Estimated by a model fitted to DFT

Compound  Functional  Remark  Work of separation [J/m²]
cubic NiAl(110)/orthorhombic Sr3SiO(010) interface  ML-predicted r2SCAN+rVV10  this method failed a lab check: work of separation  1.29
rhombohedral Ti2O3(0001)/hexagonal WB2(0001) interface  ML-predicted r2SCAN+rVV10  -  2.89
cubic Ba3SnO(110)/cubic RhSi(110) interface  ML-predicted r2SCAN+rVV10  -  1.4
Au(111) on BN(110) (zinc blende structure)  ML-predicted r2SCAN+rVV10  this method failed its lab check  0.73
cubic Cr3Si(110)/monoclinic Ga4GeO8(001) interface  ML-predicted r2SCAN+rVV10  this method failed a lab check: work of separation  3.26
tetragonal TiGa3(001)/cubic VTc(111) interface  ML-predicted r2SCAN+rVV10  -  4.3
P42/mnm TiO2(100) on R-3 CaMgC2O6(10-14)  ML-predicted r2SCAN+rVV10  -  0.81
tetragonal MnPd(001)/rhombohedral RbTbSe2(10-11) interface  ML-predicted r2SCAN+rVV10  this method failed a lab check: work of separation  0.95
cubic Cr3Si(111)/hexagonal Mg(0001) interface  ML-predicted r2SCAN+rVV10  -  2.75
Pm-3m ThTe(100) on Pnma Ir2Si(100)  ML-predicted r2SCAN+rVV10  -  6.09
cubic CuAu3(100)/hexagonal MgB2(10-11) interface  ML-predicted r2SCAN+rVV10  -  2.73
P4/mmm FePt(100) on Pnma TiSi(001)  ML-predicted r2SCAN+rVV10  -  3.58
cubic Ag(100)/cubic Si(100) interface  ML-predicted r2SCAN+rVV10  this method failed a lab check: work of separation  1.96
hexagonal K3As(10-10)/orthorhombic CaNb2O6(100) interface  ML-predicted r2SCAN+rVV10  -  1.1
cubic NdMg2(111)/cubic Na(110) interface  ML-predicted r2SCAN+rVV10  -  0.92
Cmcm CaAg(010) on P63/mmc Ti3AlC2(0001)  ML-predicted r2SCAN+rVV10  -  2.01
rhombohedral Pt3Te4(0001)/hexagonal Ti2AlC(0001) interface  ML-predicted r2SCAN+rVV10  -  2.73
Pm-3m YAg(100) on Fm-3m YB12(100)  ML-predicted r2SCAN+rVV10  -  3.82
cubic ThGe(100)/TaN(10-10) [P-6m2] interface  ML-predicted r2SCAN+rVV10  -  1.75
tetragonal BaO2(001)/orthorhombic MoO3(100) interface  ML-predicted r2SCAN+rVV10  -  0.54
orthorhombic Ni3B(010)/monoclinic TaAs2(10-1) interface  ML-predicted r2SCAN+rVV10  -  3.37
Cmcm YSi(111) on P63/mmc Pt2Si3(0001)  ML-predicted r2SCAN+rVV10  -  2.62
hexagonal Ta2AlC(0001)/cubic GaAs(100) interface  ML-predicted r2SCAN+rVV10  this method failed a lab check: work of separation  3.16
monoclinic TaSb2(10-1)/tetragonal TaRu(101) interface  ML-predicted r2SCAN+rVV10  -  2.43